Estimates for ideal, clean interfaces

| Crystal | Theory | Remark | W_sep [J m⁻²] |
|---|---|---|---|
| Fd-3m PrPt2(111) on Fm-3m Pt(110) | ML-predicted r2SCAN+rVV10 | - | 4.7 |
| Pb(111)/LaGaO3(100) | ML-predicted r2SCAN+rVV10 | this method failed a lab check: a work of adhesion's change between two substrates | 0.6 |
| cubic NiSi2(111)/cubic Cs(110) interface | ML-predicted r2SCAN+rVV10 | - | 1 |
| tetragonal NbP(001)/tetragonal Nb4O5(101) interface | ML-predicted r2SCAN+rVV10 | - | 3.2 |
| tetragonal CrO2(100)/orthorhombic BaPdS2(110) interface | ML-predicted r2SCAN+rVV10 | this method failed a lab check: work of separation | 0.9 |
| orthorhombic Co2Si(100)/orthorhombic Ca2Ge(001) interface | ML-predicted r2SCAN+rVV10 | this method failed a lab check: work of separation | 2.2 |
| cubic YbIn(111)/orthorhombic LaGaO3(110) interface | ML-predicted r2SCAN+rVV10 | this method failed a lab check: work of separation | 1.7 |
| I4/mcm Zr2Si(001) on Pm-3m ScAl3(100) | ML-predicted r2SCAN+rVV10 | - | 3.7 |
| P4/mbm YB4(001) on I-42m Cu2ZnGeS4(110) | ML-predicted r2SCAN+rVV10 | this method failed a lab check: work of separation | 1.7 |
| monoclinic SrGa4O7(100)/orthorhombic Mg2SiO4(100) interface | ML-predicted r2SCAN+rVV10 | - | 1.5 |
| hexagonal Nb2GaC(0001)/W(100) (Im-3m) interface | ML-predicted r2SCAN+rVV10 | - | 5.3 |
| cubic BaNbO3(100)/cubic CdTe(100) interface | ML-predicted r2SCAN+rVV10 | this method failed a lab check: work of separation | 1 |
| Pm-3m Ti3AlC(111) on P21/m Pt6Si5(001) | ML-predicted r2SCAN+rVV10 | - | 4.3 |
| tetragonal Nb3Si(100)/hexagonal WC(10-10) interface | ML-predicted r2SCAN+rVV10 | - | 4.2 |
| R-3m KTbS2(10-14) on F-43m ZnSe(110) | ML-predicted r2SCAN+rVV10 | - | 0.5 |
| cubic ScPt3(110)/rhombohedral KYS2(10-14) interface | ML-predicted r2SCAN+rVV10 | this method failed a lab check: work of separation | 1.8 |
| cubic Mo3Ge(110)/orthorhombic Ag2BaSnSe4(001) interface | ML-predicted r2SCAN+rVV10 | this method failed a lab check: work of separation | 2.6 |
| P6/mmm MgB2(10-11) on Pm-3m Sr3BiN(110) | ML-predicted r2SCAN+rVV10 | this method failed a lab check: work of separation | 0.9 |
| orthorhombic AlGaN2(010) [wurtzite (10-10)]/orthorhombic Ba3P4(010) interface | ML-predicted r2SCAN+rVV10 | - | 1.1 |
| cubic MgS(100)/hexagonal YCuO2(10-10) interface | ML-predicted r2SCAN+rVV10 | - | 1.4 |
| hexagonal Os(0001)/hexagonal Ti2AlC(0001) interface | ML-predicted r2SCAN+rVV10 | - | 5.7 |
| cubic NiO(100)/tetragonal BaS3(100) interface | ML-predicted r2SCAN+rVV10 | - | 0.7 |
| cubic ScF3(110)/cubic NaBr(100) interface | ML-predicted r2SCAN+rVV10 | - | 0.4 |
| tetragonal MnPt(101)/cubic PrHg(111) interface | ML-predicted r2SCAN+rVV10 | - | 2.6 |